Values estimated by a neural network for real and hypothetical materials.

Calculations on CsBaP in F-43m with ML-r2SCAN yield a mean lattice thermal conductivity with one isotope of each element at 300 K by the Boltzmann equation in r2SCAN of 1.78 W/(m K).
Calculations on U2Al3Si in R-3m with ML-r2SCAN yield a formation energy of -0.34 eV per atom.
Calculations on In3RhPd2Mg3 in P-62m, hexagonal with ML-r2SCAN yield a plasma frequency of 4.97 eV.
With ML-r²SCAN+rVV10, we obtain for Au28SnMg7Li39 in Pmm2, orthorhombic a formation energy of -0.53 eV per atom.